A machine-learned model estimated all of the following values to approximate the stated functional; they are not calculations or measurements. Some random noise has been added.

The surrogate r2SCAN meta-GGA functional places the interface segregation energy (referenced to the dopant inside the semiconductor, negative if the best interface site attracts it) for an interstitial Ti atom at the junction of Li and Si(111) (remark: an idealized interface) at -0.3 eV.
With surrogate r2SCAN meta-GGA, the dopant segregation energy for one Sb atom in place of a host Ge atom at an interface site in the Tl/Ge(001) stack (remark: an idealized interface) is about -1.2 eV.
Estimated interfacial dopant segregation energy for the ScNi<sub>2</sub>Ga/Si(111) interface with one Cr atom in an interstitial position (remark: an idealized interface) (surrogate r2SCAN meta-GGA): -2.3 eV.
Entry for interstitial Mo at the interface of Si(001) with an overlayer of Ca<sub>5</sub>Ge<sub>3</sub> (remark: an idealized interface): surrogate r2SCAN meta-GGA segregation energy = about -1.63 eV.
With the surrogate r2SCAN meta-GGA functional, the segregation energy (best interface site versus semiconductor bulk, negative values favour pile-up) for one Ge atom in place of a host Si atom at the interface between YS and Si(111) (remark: an idealized interface) works out to about 0.0 eV.
For the interfacial segregation energy (energy at the preferred interface site, taking the semiconductor interior as zero) for a-Lu<sub>2</sub>O<sub>3</sub> on Ge(001) with C at an interstitial site at the interface (remark: an idealized interface; a learned potential made the glass), the surrogate r2SCAN meta-GGA value is -1.4 eV.
Surrogate r2SCAN meta-GGA predicts the dopant segregation energy (positive if the dopant prefers the semiconductor interior to every interface site) for the Nb (bcc)/Si(001) interface with substitutional Be (remark: an idealized interface) to be -2.7 eV.
The entry for an extra Ti atom between lattice sites at the Ir<sub>2</sub>Si/SiGe(001) interface (remark: an idealized interface) records the surrogate r2SCAN meta-GGA interface segregation energy as about -2.8 eV.
Within the surrogate r2SCAN meta-GGA approximation, the interfacial segregation energy for an interstitial Zr atom placed at the ZrGe-on-SiGe(001) interface (remark: an idealized interface) takes the value about -2.78 eV.
The value we adopt for the surrogate r2SCAN meta-GGA segregation energy (best interface site versus semiconductor bulk, negative values favour pile-up) of the Zr_i defect at the junction of a-Y<sub>2</sub>O<sub>3</sub> and Si(001) (remark: an idealized interface; a learned potential made the glass) is about -2.38 eV.
Applied to an interface between YIn<sub>3</sub> and Si(110) containing Ta at an interstitial site (remark: an idealized interface), surrogate r2SCAN meta-GGA gives the segregation energy as -1.6 eV.
